Surrogate-model predictions

θ-Al2O3 in C2/m, Mn on Al's site next to Sn on Al's site by surrogate HSE -> complex binding energy (E_F at the CBM, > 0 is attractive) -0.32 eV
3C-gallium phosphide, Zn_{Ga}–Sn_{Ga} center by ML-predicted HSE -> complex binding energy ((Sn_{Ga}–Zn_{Ga})⁰ from Sn_{Ga}⁺¹ + Zn_{Ga}⁻¹, > 0 is attractive) 0.36 eV